Machine-learning estimates for real and hypothetical materials.

Task: estimate the ML-r²SCAN result for Ba2PdPt3 [R-3m, #166].
Answer: mean linear CTE at room temperature 13.3 ×10⁻⁶ K⁻¹

Task: estimate the ML-r2SCAN, quasi-harmonic to first order result for Mo2FeGa [F-43m].
Answer: r²SCAN orientation-averaged coefficient of linear thermal expansion at room temperature 8.7 ×10⁻⁶ K⁻¹

Task: estimate the ML-r2SCAN, quasi-harmonic to first order result for HgH12C8S7 [P1].
Answer: r²SCAN orientation-averaged coefficient of linear thermal expansion at room temperature 25.4 ×10⁻⁶ K⁻¹

Task: estimate the ML-r2SCAN, quasi-harmonic to first order result for LaCu17Au2 [Fd-3m].
Answer: r²SCAN orientation-averaged coefficient of linear thermal expansion at room temperature 15.5 ×10⁻⁶ K⁻¹

Q: What does ML-r2SCAN+rVV10, quasi-harmonic to first order give for calcium orthosilicate [Pnma, #62]?
A: The r²SCAN orientation-averaged coefficient of linear thermal expansion at room temperature is 7.6 ×10⁻⁶ K⁻¹.

Task: estimate the ML-r2SCAN+rVV10 result for CsRbNaBi [P-3m1].
Answer: mean linear CTE at room temperature 32.2 ×10⁻⁶ K⁻¹

Task: estimate the ML-r2SCAN, quasi-harmonic to first order result for CoBeZn [Aea2, #41].
Answer: r²SCAN orientation-averaged coefficient of linear thermal expansion at room temperature 12.3 ×10⁻⁶ K⁻¹

Task: estimate the ML-r2SCAN, quasi-harmonic to first order result for Zr4GeC2Bi [Cmme, #67].
Answer: r²SCAN orientation-averaged coefficient of linear thermal expansion at room temperature 7.9 ×10⁻⁶ K⁻¹

Task: estimate the ML-r²SCAN result for AuZn [P63/mmc].
Answer: mean linear CTE at room temperature 18.8 ×10⁻⁶ K⁻¹

Q: What does ML-r2SCAN+rVV10, quasi-harmonic to first order give for Cs2PaSe3 [Cmcm, #63]?
A: The r²SCAN orientation-averaged coefficient of linear thermal expansion at room temperature is 19.0 ×10⁻⁶ K⁻¹.

Q: What does ML-r²SCAN give for Mn2Co4GaGe [R-3m, #166]?
A: The mean linear CTE at room temperature is 11.1 ×10⁻⁶ K⁻¹.

Task: estimate the ML-r2SCAN, quasi-harmonic to first order result for Fr2RbGaF6 [C2, #5].
Answer: r²SCAN orientation-averaged coefficient of linear thermal expansion at room temperature 27.0 ×10⁻⁶ K⁻¹

Task: estimate the ML-r2SCAN, quasi-harmonic to first order result for ZrFeC [P21/c, #14].
Answer: r²SCAN orientation-averaged coefficient of linear thermal expansion at room temperature 5.8 ×10⁻⁶ K⁻¹

Task: estimate the ML-r2SCAN, quasi-harmonic to first order result for Na2ScGaSi2 [R3, #146].
Answer: r²SCAN orientation-averaged coefficient of linear thermal expansion at room temperature 18.4 ×10⁻⁶ K⁻¹

Task: estimate the ML-r2SCAN, quasi-harmonic to first order result for AlAsO4 [P3121].
Answer: r²SCAN orientation-averaged coefficient of linear thermal expansion at room temperature 8.9 ×10⁻⁶ K⁻¹

Q: What does ML-r2SCAN+rVV10 give for In2SnTe [I-42d, #122]?
A: The mean linear CTE at room temperature is 6.9 ×10⁻⁶ K⁻¹.

Task: estimate the ML-r2SCAN, quasi-harmonic to first order result for B8SbAs7 [P-1].
Answer: r²SCAN orientation-averaged coefficient of linear thermal expansion at room temperature 4.5 ×10⁻⁶ K⁻¹

Task: estimate the ML-r2SCAN+rVV10, quasi-harmonic to first order result for Cs2Y2ZrS6 [C2/m].
Answer: r²SCAN orientation-averaged coefficient of linear thermal expansion at room temperature 14.1 ×10⁻⁶ K⁻¹

Task: estimate the ML-r2SCAN, quasi-harmonic to first order result for Sc2VCo2Cu4Ni2 [Pc, #7].
Answer: r²SCAN orientation-averaged coefficient of linear thermal expansion at room temperature 12.4 ×10⁻⁶ K⁻¹

Q: What does ML-r2SCAN, quasi-harmonic to first order give for Sc2GeN [R-3m, #166]?
A: The r²SCAN orientation-averaged coefficient of linear thermal expansion at room temperature is 9.9 ×10⁻⁶ K⁻¹.

Q: What does ML-r²SCAN give for Fe3Bi [Fm-3m, #225]?
A: The mean linear CTE at room temperature is 19.4 ×10⁻⁶ K⁻¹.

Q: What does ML-r²SCAN give for Ta4SiB4 [Immm, #71]?
A: The mean linear CTE at room temperature is 5.6 ×10⁻⁶ K⁻¹.

Task: estimate the ML-r²SCAN result for Na3Gd2(BO3)3 [Amm2, #38].
Answer: mean linear CTE at room temperature 12.5 ×10⁻⁶ K⁻¹

Task: estimate the ML-r2SCAN, quasi-harmonic to first order result for LaCu2O4 [I41/a].
Answer: r²SCAN orientation-averaged coefficient of linear thermal expansion at room temperature 7.2 ×10⁻⁶ K⁻¹